Estimates for ideal, clean interfaces

ML-r²SCAN+rVV10 gives an AlInP₂ (001) [P-4m2] [zincblende (100)]/Si₃Ge (110) [P-4m2] [diamond structure (100)] stack a work of separation of 3.1 J/m².

ML-r²SCAN+rVV10 predicts that Fm-3m TiC(100) on Pmna PdP2O6(010) (remark: this method failed a lab check: work of separation) has a work of separation of 1 J/m².

ML-r²SCAN+rVV10 predicts that a MoB (001) [I4₁/amd]/PbSe (111) [Fm-3m] stack (remark: this method failed a lab check: work of separation) has a work of separation of 0.8 J/m².

ML-r²SCAN+rVV10 gives Pm-3m Pd3Sn(111) on P42/mnm MoO2(100) a work of separation of 1.1 J/m².

ML-r²SCAN+rVV10 gives a Pd₃Sn (100) [Pm-3m]/Bi₂MoO₆ (100) [Pca2₁] stack (remark: this method failed a lab check: work of separation) a work of separation of 1.2 J/m².

ML-r²SCAN+rVV10 predicts that a ZrB₁₂ (110) [Fm-3m]/TlAlF₄ (001) [P4/mmm] stack (remark: this method failed a lab check: work of separation) has a work of separation of 0.6 J/m².

ML-r²SCAN+rVV10 predicts that CuAu (101) on a NiSi (210) substrate (remark: this method has passed no lab check, and failed one on pairs that react) has a work of separation of 2.6 J/m².

ML-r²SCAN+rVV10 gives a Bi₄Se₃ (0001) [R-3m]/W (111) [Im-3m] stack a work of separation of 2.2 J/m².

ML-r²SCAN+rVV10 predicts that Pm-3m SrMg(100) on Pnma Cr3C2(001) has a work of separation of 2.3 J/m².

ML-r²SCAN+rVV10 gives Pm-3m VIr3(100) on R-3m LiRhO2(10-14) (remark: this method failed a lab check: work of separation) a work of separation of 3.3 J/m².

ML-r²SCAN+rVV10 gives Pnnm Pd2B(010) on Pnnm PtO2(010) (remark: this method failed a lab check: work of separation) a work of separation of 4.4 J/m².

ML-r²SCAN+rVV10 gives a CuAl₂ (101) [I4/mcm]/V₂B₃ (010) [Cmcm] stack a work of separation of 3.9 J/m².